{"formula": "Zn₃SiSnGeN₆", "sg": "No. 31", "xc": "ML-HSE06 with spin-orbit coupling where it matters, averaged at 300 K, over all directions", "HSE06 mean hole effective mass mh* [m_0]": 1.21}